Properties predicted by machine learning for materials that may not exist (not calculations).

I41/amd Sn(100) on R-3m PtCoO2(0001) was studied in ML-r2SCAN+rVV10 (remark: this method failed a lab check), where its work of separation equals 4.34 J m-2.

Within ML-r2SCAN+rVV10, P6₃/mmc Zr₃Al₃C₅(0001)/R3̄c Ga₂O₃(011̄2), lattice match 2 (remark: this method failed a lab check) is found to have a work of separation of 2.62 J m-2.

Within ML-r2SCAN+rVV10, F4̄3m ZrCoBi(110)/P4/mbm YB₄(100) (remark: this method failed a lab check) is found to have a work of separation of 2.53 J m-2.

Within ML-r2SCAN+rVV10, Fm3̄m BaTe(100)/I4/mcm KScTe₂(110) (remark: this method failed a lab check) is found to have a work of separation of 0.34 J m-2.

Within ML-r2SCAN+rVV10, F-43m InSb(110) on P42/mnm RuO2(100) (remark: this method failed a lab check) is found to have a work of separation of 1.25 J m-2.

Within ML-r2SCAN+rVV10, P6₃/mmc La(0001)/C2/c Y₂SiO₅(111̄) (remark: this method failed a lab check) is found to have a work of separation of 1.32 J m-2.

I4/m Nb₄N₅(100)/Pnma GdGaO₃(100) was studied in ML-r2SCAN+rVV10 (remark: this method failed a lab check), where its work of separation equals 2.07 J m-2.

I4̄2d CuGaS₂(103)/P6₃/mmc BN(0001) was studied in ML-r2SCAN+rVV10 (remark: this method failed a lab check), where its work of separation equals 0.24 J m-2.

Within ML-r2SCAN+rVV10, Fm3̄m GeTe(100)/R3m ZrCl₂(0001) (remark: this method failed a lab check) is found to have a work of separation of 0.29 J m-2.

Within ML-r2SCAN+rVV10, P42/mnm ZnSb2O6(100) on P42/nmc ZrO2(101) (remark: this method failed a lab check) is found to have a work of separation of 1.80 J m-2.

Within ML-r2SCAN+rVV10, I4/mcm Hf2Si(101) on C2/c ZnSiO3(100) (remark: this method failed a lab check) is found to have a work of separation of 2.72 J m-2.

Within ML-r2SCAN+rVV10, Pm3̄m ZrRh₃(110)/P4/nmm WO₃(001) (remark: this method failed a lab check) is found to have a work of separation of 1.84 J m-2.

Within ML-r2SCAN+rVV10, F-43m SiC(110) on Fd-3m MgSc2S4(110) (remark: this method failed a lab check) is found to have a work of separation of 1.12 J m-2.

Within ML-r2SCAN+rVV10, F-43m SiGe(110) on P21/m ZrSe3(001) (remark: this method failed a lab check) is found to have a work of separation of 0.66 J m-2.

Within ML-r2SCAN+rVV10, Fm-3m BaS(100) on Pnma Cd2GeAs4(001) (remark: this method failed a lab check) is found to have a work of separation of 0.43 J m-2.

Within ML-r2SCAN+rVV10, Cmcm Zr₃AlN(001)/P3̄m1 PtTe₂(0001) (remark: this method failed a lab check) is found to have a work of separation of 1.77 J m-2.